Estimates for ideal, clean interfaces

Calculations on P3121 IrGe4(0001) on I41/amd TiO2(101) with ML-predicted r2SCAN+rVV10 (remark: this method failed a lab check: work of separation) yield an interfacial work of separation of 0.76 J/m2.

Calculations on Pm-3m TbMg(100) on R-3 Mo3Te4(11-20) with ML-predicted r2SCAN+rVV10 yield an interfacial work of separation of 2.54 J/m2.

Calculations on tetragonal WSi₂ (101)/hexagonal SrPd₅ (101̄0) with ML-predicted r2SCAN+rVV10 yield an interfacial work of separation of 3.96 J/m2.

Calculations on rhombohedral PtTe (0001)/PbFCl-type LaSF (001) with ML-predicted r2SCAN+rVV10 (remark: this method failed a lab check: work of separation) yield an interfacial work of separation of 0.36 J/m2.

Calculations on zinc-blende ZnTe (110)/trigonal BaMg₂Bi₂ (0001) with ML-predicted r2SCAN+rVV10 yield an interfacial work of separation of 0.51 J/m2.

Calculations on tetragonal Ir₃Si (001)/body-centered tetragonal In (101) with ML-predicted r2SCAN+rVV10 yield an interfacial work of separation of 3.5 J/m2.

With ML-predicted r2SCAN+rVV10, we obtain for rock-salt InTe (110)/orthorhombic PtSi (100) an interfacial work of separation of 1.41 J/m2.

Calculations on rhombohedral LiPb (101̄1)/tetragonal Ta₂B (001) with ML-predicted r2SCAN+rVV10 yield an interfacial work of separation of 2.35 J/m2.

Calculations on tetragonal BaMoO₄ (101)/wurtzite CuI (101̄0) with ML-predicted r2SCAN+rVV10 yield an interfacial work of separation of 0.37 J/m2.

With ML-predicted r2SCAN+rVV10, we obtain for cubic C (100)/cubic CaS (100) an interfacial work of separation of 1.24 J/m2.

With ML-predicted r2SCAN+rVV10, we obtain for cubic LaZn (111)/orthorhombic AlGaN₂ (010) [wurtzite (10-10)] (remark: this method failed a lab check: work of separation) an interfacial work of separation of 2.07 J/m2.

With ML-predicted r2SCAN+rVV10, we obtain for cubic ThN (100)/CsCl-type TlCl (110) (remark: this method failed a lab check: work of separation) an interfacial work of separation of 1.14 J/m2.

With ML-predicted r2SCAN+rVV10, we obtain for orthorhombic BiTi₈O₇ (010)/cubic TaN (100) an interfacial work of separation of 2.17 J/m2.

With ML-predicted r2SCAN+rVV10, we obtain for orthorhombic SrSnO₃ (001)/perovskite PrScO₃ (001) an interfacial work of separation of 3.09 J/m2.

With ML-predicted r2SCAN+rVV10, we obtain for the Ga (010)–ZrSi (210) interface (remark: this method has passed no lab check, and failed one on pairs that react) an interfacial work of separation of 2.05 J/m2.

With ML-predicted r2SCAN+rVV10, we obtain for tetragonal Cu₂ZnGeSe₄ (101)/cubic GaSb (110) an interfacial work of separation of 0.79 J/m2.

Calculations on cubic BaSnO₃ (100)/tetragonal BaSrTi₂O₆ (110) [perovskite (100)] with ML-predicted r2SCAN+rVV10 yield an interfacial work of separation of 2.69 J/m2.

With ML-predicted r2SCAN+rVV10, we obtain for hexagonal NiAs (101̄1)/cubic AlSb (110) (remark: this method failed a lab check: work of separation) an interfacial work of separation of 1.34 J/m2.

Calculations on hexagonal BaAgP (0001)/trigonal La₂O₂Se (0001) with ML-predicted r2SCAN+rVV10 yield an interfacial work of separation of 0.35 J/m2.

With ML-predicted r2SCAN+rVV10, we obtain for cubic SrPd₂ (110)/orthorhombic CaTiO₃ (001) (remark: this method failed a lab check: work of separation) an interfacial work of separation of 1.34 J/m2.

With ML-predicted r2SCAN+rVV10, we obtain for Pa-3 MgSe2(110) on Pm-3m LaAlO3(110) an interfacial work of separation of 1.04 J/m2.

Calculations on P-421c Pd4Se(100) on P2/c YTaO4(001) with ML-predicted r2SCAN+rVV10 (remark: this method failed a lab check: work of separation) yield an interfacial work of separation of 1.22 J/m2.

With ML-predicted r2SCAN+rVV10, we obtain for half-Heusler VFeSb (110)/monoclinic Pb₂O₃ (101̄) an interfacial work of separation of 3.58 J/m2.

With ML-predicted r2SCAN+rVV10, we obtain for Fm-3m DyH2(111) on Pnma Ca3AsN(100) (remark: this method failed a lab check: work of separation) an interfacial work of separation of 0.81 J/m2.